Machine-learning estimates, not calculations

{"formula": "orthorhombic HfO2", "sg": "Pca2_1", "case": "oxygen-site fluorine next to hafnium-site lanthanum", "xc": "ML-predicted DFT-HSE06", "remark": "shallow levels aren't counted", "ε(2+/+) − Ev [eV]": 0.42}